Rough figures, taken from calculations and perturbed at random

Task: estimate the approximate hybrid DFT (HSE06) result for the C_Si–Mg_Si complex in quartz (SiO2) (space group P3221, no. 154) (remark: C_Si–Mg_Si can rearrange into a lower defect).
Answer: binding energy (positive if they attract) (C_Si(0) + Mg_Si(-1) → C_Si–Mg_Si(-1)) 1.13 eV

Task: estimate the approximate hybrid DFT (HSE06) result for the Li_Zn–Vac_Zn complex in wurtzite ZnO (remark: Li_Zn probably holds its hole too weakly here).
Answer: binding energy (positive if they attract) (Fermi level at mid-gap) 0.12 eV

Task: estimate the approximate hybrid DFT (HSE06) result for the Nb_Zr–O_i complex in monoclinic ZrO2 (space group P21/c, no. 14).
Answer: binding energy (positive if they attract) (Nb_Zr(+1) + O_i(-2) → Nb_Zr–O_i(-1)) 0.92 eV

Task: estimate the approximate DFT (r2SCAN) result for Mn interstitial migration in HfO2 (space group P21/c, no. 14) (monoclinic, 2+ charge state, unpaired electrons: 3) (remark: If the spin changes on the way, to 5 unpaired electrons, the barrier in r2SCAN could be as low as 2.97 eV; If the spin changes on the way, to 5 unpaired electrons, the barrier in HSE06 could be as low as 2.69 eV).
Answer: migration barrier (along [1 0 1]) 3.58 eV

Task: estimate the approximate DFT (r2SCAN) result for Br interstitial migration in GaSb (space group F-43m, no. 216) (zinc-blende, 1- charge state) (remark: In r2SCAN, at the highest saddle, a mostly filled level lies 0.26 eV above the host's conduction edge, so with that method's gap the defect may not hold this charge there).
Answer: migration barrier (in all three dimensions) 0.8 eV

Q: What does approximate hybrid DFT (HSE06) give for the C_S–W_Mo complex in 2H-MoS2 (space group P63/mmc, no. 194)?
A: The binding energy (positive if they attract) (between neutral defects) is -0.55 eV.

Q: What does approximate hybrid DFT (HSE06) give for the As_N–B_Ga complex in hexagonal GaN (remark: As_N–B_Ga(+4) may not be converged)?
A: The transition level above valence band (+4/+2) is 0.3 eV.

Q: What does approximate hybrid DFT (HSE06) give for the La_Al–H_i complex in corundum (Al2O3) (remark: the host may rearrange around La_Al–H_i(+3))?
A: The transition level above valence band (+3/+2) is 0.16 eV.

Q: What does approximate DFT (r2SCAN) give for F interstitial migration in TaN (space group P-6m2, no. 187) (WC-type) (remark: In r2SCAN a form with the displaced host atom further from the guest, or the host further rearranged, lies up to 1.2 eV below the lowest compact form)?
A: The migration barrier (along [0 0 1]) is 4.44 eV.

Q: What does approximate hybrid DFT (HSE06) give for the Vac_Se–Vac_W complex in 2H-WSe2 (remark: a lower state of v_Se–v_W(-1) may be missing)?
A: The binding energy (positive if they attract) (v_Se(0) + v_W(-1) → v_Se–v_W(-1)) is 2.32 eV.

Task: estimate the approximate DFT (r2SCAN) result for La migration by the interstitial mechanism in HfSiO4 (space group I41/amd) (zircon-type, charge +3).
Answer: migration barrier (along [0 0 1]) 1.87 eV

Task: estimate the approximate hybrid DFT (HSE06) result for the Ga_As–Vac_As complex in zinc-blende GaAs (remark: Ga_As–v_As can rearrange into a lower defect; v_As can rearrange into a lower defect).
Answer: binding energy (positive if they attract) (Ga_As(0) + v_As(+1) → Ga_As–v_As(+1)) 0.85 eV

Q: What does approximate hybrid DFT (HSE06) give for the Ca_Y–Ca_Y complex in cubic Y2O3 (space group Ia-3, no. 206)?
A: The binding energy (positive if they attract) (Ca_Y(-1) + Ca_Y(-1) → Ca_Y–Ca_Y(-2)) is -0.67 eV.

Q: What does approximate hybrid DFT (HSE06) give for Mg on Si's site next to P on C's site in 4H-SiC (space group P63mc)?
A: The binding energy (positive if they attract) (Mg_Si(+1) + P_C(+1) → Mg_Si–P_C(+2)) is 0.17 eV.

Q: What does approximate hybrid DFT (HSE06) give for C on O's site next to Si on Hf's site in HfZrO4 (space group Pc) (an ordered alloy) (remark: the host may rearrange around C_O–Si_Hf(+6); C_O–Si_Hf(+6) may not be converged; the host may rearrange around C_O(+6); C_O(+6) may not be converged)?
A: The binding energy (positive if they attract) (C_O(+6) + Si_Hf(0) → C_O–Si_Hf(+6)) is 2.33 eV.

Q: What does approximate hybrid DFT (HSE06) give for the H_i–H_i complex in zircon (ZrSiO4)?
A: The binding energy (positive if they attract) (H_i(+1) + H_i(+1) → H_i–H_i(+2)) is -0.04 eV.

Q: What does approximate hybrid DFT (HSE06) give for Sn migration by the interstitial mechanism in Ga2O3 (space group C2/m) (β-phase, charge +4) (remark: r2SCAN's barrier changed by +0.36 eV from the smaller supercell to the larger, so it may not be converged in the cell's size; In r2SCAN a form with the displaced host atom further from the guest, or the host further rearranged, lies up to 0.5 eV below the lowest compact form)?
A: The migration barrier (along [0 0 1]) is 1.38 eV.

Q: What does approximate hybrid DFT (HSE06) give for the N_Si–Sn_Si complex in diamond cubic Si?
A: The binding energy (positive if they attract) (between neutral defects) is -0.18 eV.

Q: What does approximate hybrid DFT (HSE06) give for the B_Si–Si_N complex in β-Si3N4 (remark: B_Si–Si_N can rearrange into a lower defect)?
A: The binding energy (positive if they attract) (B_Si(0) + Si_N(+2) → B_Si–Si_N(+2)) is 4.1 eV.

Task: estimate the approximate hybrid DFT (HSE06) result for the Vac_Sr–Vac_Sr complex in tetragonal SrTiO3 (space group I4/mcm, no. 140) (remark: sensitive to the host's soft mode; the perfect host can distort, which the reference lacks; the host may rearrange around v_Sr–v_Sr(0); the host may rearrange around v_Sr(0)).
Answer: binding energy (positive if they attract) (between neutral defects) 0.68 eV

Task: estimate the approximate hybrid DFT (HSE06) result for the Ga_Sn–Ga_Sn complex in tetragonal SnO.
Answer: binding energy (positive if they attract) (between neutral defects) 0.75 eV

Q: What does approximate hybrid DFT (HSE06) give for the F_O–Vac_O complex in quartz-type GeO2?
A: The transition level above valence band (+1/-1) is 4.41 eV.

Task: estimate the approximate hybrid DFT (HSE06) result for the S_P–Vac_In complex in ZB InP (remark: S_P–v_In(+1) can rearrange into a lower defect; S_P–v_In can rearrange into a lower defect).
Answer: transition level above valence band (+1/0) 0.44 eV

Task: estimate the approximate hybrid DFT (HSE06) result for the Cl_O–Cl_O complex in cuprite Cu2O (remark: the host may rearrange around Cl_O(-1)).
Answer: binding energy (positive if they attract) (Cl_O(-1) + Cl_O(+1) → Cl_O–Cl_O(0)) 0.91 eV